Task: estimate the ML-r²SCAN result for orthorhombic Ir2 Sb3 Zn1 in Cmmm.
Answer: bare conduction-electron plasma energy E$_p$ 3.7 eV

Task: estimate the ML-r²SCAN result for orthorhombic Ag1 Ga4 Y2 Zn1 in Amm2.
Answer: bare conduction-electron plasma energy E$_p$ 3.6 eV

Q: What does ML-r²SCAN give for Cs6K7 in P63/mmc?
A: The bare conduction-electron plasma energy E$_p$ is 1.9 eV.

Q: What does ML-r²SCAN give for hexagonal Pt1 Sb1 Sr1 in P-6m2?
A: The bare conduction-electron plasma energy E$_p$ is 4.9 eV.

Q: What does ML-r²SCAN give for tetragonal Ge1 P1 Sc2 in I4$_1$/amd?
A: The bare conduction-electron plasma energy E$_p$ is 3.4 eV.

Task: estimate the ML-r²SCAN result for rhombohedral Al1 B1 Ba2 Zn6 in R-3m.
Answer: bare conduction-electron plasma energy E$_p$ 3.2 eV

Q: What does ML-r²SCAN give for LaPd2Pt in P4/mmm?
A: The bare conduction-electron plasma energy E$_p$ is 4.8 eV.

Task: estimate the ML-r²SCAN result for tetragonal ordered Hf$_{1.5}$Ti$_{0.5}$Zn in P4mm.
Answer: bare conduction-electron plasma energy E$_p$ 3.6 eV